Ba6Mg23Si (Fm-3m, No. 225)
functional: ML-DFT (r2SCAN)
reflectivity at 550 nm: 69.7 %

Sc3Ni2Zn9 (P-6m2, No. 187)
functional: ML-DFT (r2SCAN)
reflectivity at 550 nm: 56.5 %

MgTiRuRh (P4mm, No. 99)
functional: ML-DFT (r2SCAN)
reflectivity at 550 nm: 51.5 %

MnCuAlB2 (Amm2, No. 38)
functional: ML-DFT (r2SCAN)
reflectivity at 550 nm: 47.0 %

SrScAgGa (F-43m, No. 216)
functional: ML-DFT (r2SCAN)
reflectivity at 550 nm: 46.8 %

YZnTi2 (Cmcm, No. 63)
functional: ML-DFT (r2SCAN)
reflectivity at 550 nm: 54.9 %

Nb12RuCo3 (Pmmm, No. 47)
functional: ML-DFT (r2SCAN)
reflectivity at 550 nm: 66.4 %

TaC2Mn (P4/mmm, No. 123)
functional: ML-DFT (r2SCAN)
reflectivity at 550 nm: 48.2 %

YRh2Sn (Cmmm, No. 65)
functional: ML-DFT (r2SCAN)
reflectivity at 550 nm: 49.2 %

ordered Ta0.25Nb1.75Ga3W3 (Immm, No. 71)
functional: ML-DFT (r2SCAN)
reflectivity at 550 nm: 54.7 %

Fe27Sn4Te2Pb2S4 (P-6m2, No. 187)
functional: ML-DFT (r2SCAN)
reflectivity at 550 nm: 52.9 %

Ba3ZrCr2In5 (Cmcm, No. 63)
functional: ML-DFT (r2SCAN)
reflectivity at 550 nm: 50.4 %